Surrogate-model predictions

{"formula": "Pnma YCuS2(001) on Fm-3m BaF2(111)", "xc": "ML-predicted r2SCAN+rVV10", "interface separation energy [J/m²]": 0.4}
{"formula": "face-centered cubic Rh (100) on a trigonal SiTe2 (01-11) substrate", "xc": "ML-predicted r2SCAN+rVV10", "interface separation energy [J/m²]": 3.3}